KNaYF5 [C2/c] was studied in ML-DFT-HSE06, where its predicted band gap equals 8.6 eV.
Within ML-DFT-HSE06, As2BeFe2 [C2/m] is found to have a predicted band gap of 0.0 eV.
Within ML-DFT-HSE06, BaO9Sr4Zr [Immm] is found to have a predicted band gap of 4.4 eV.
Within ML-DFT-HSE06, RbNa2Li3Cl6 [C2/m] is found to have a predicted band gap of 6.8 eV.
Within ML-DFT-HSE06, Ta2Te4V [C2/m] is found to have a predicted band gap of 0.0 eV.
Within ML-DFT-HSE06, Na4PtHfO6 [C2] is found to have a predicted band gap of 4.1 eV.
HgS5 [P-4b2] was studied in ML-DFT-HSE06, where its predicted band gap equals 2.3 eV.
Gd3Al5O12 (gadolinium aluminum garnet) [P-3m1] was studied in ML-DFT-HSE06, where its predicted band gap equals 5.6 eV.
Within ML-GW (G0W0@r²SCAN), SrCaZnP2 [Cmc21] is found to have a predicted band gap of 1.6 eV.
Within ML-DFT-HSE06, Rb3Al2(PO4)3 [Ia-3d] is found to have a predicted band gap of 6.7 eV.
Eu14Mg10O47TaV7 [C2/m] was studied in ML-DFT-HSE06, where its predicted band gap equals 0.1 eV.
Within ML-DFT-HSE06, ordered Cs0.5Na0.5F [P4/nmm] is found to have a predicted band gap of 7.7 eV.
LaYSi12Se4O2 [P21] was studied in ML-DFT-HSE06, where its predicted band gap equals 1.2 eV.
Br2Eu7H12 [P-6] was studied in ML-DFT-HSE06, where its predicted band gap equals 2.4 eV.
Au3Mn2Pt2Sc5Sn3 [Imm2] was studied in ML-DFT-HSE06, where its predicted band gap equals 0.0 eV.
Within ML-DFT-HSE06, Ba3RuC3H3TeIF6 [P3] is found to have a predicted band gap of 2.3 eV.
Within ML-DFT-HSE06, Al3F7GaInS3 [Pma2] is found to have a predicted band gap of 3.1 eV.
CdMg3OSe3 [Cm] was studied in ML-DFT-HSE06, where its predicted band gap equals 2.5 eV.
ordered CaZr0.75Ti0.25O3 [I4mm] was studied in ML-DFT-HSE06, where its predicted band gap equals 4.6 eV.
Within ML-DFT-HSE06, Rb6Ca2CeMnPd2O12 [P-1] is found to have a predicted band gap of 2.3 eV.
Within ML-DFT-HSE06, SiTeSe [Pbam] is found to have a predicted band gap of 1.8 eV.
B3NO9Si3 [P-6c2] was studied in ML-GW (G0W0@r²SCAN), where its predicted band gap equals 8.9 eV.
DyMoO4Cl [P21] was studied in ML-DFT-HSE06 (remark: 4f levels left out), where its predicted band gap equals 4.1 eV.
Within ML-DFT-HSE06, Cs15Ca16NiI16Br32 [Cm] is found to have a predicted band gap of 2.6 eV.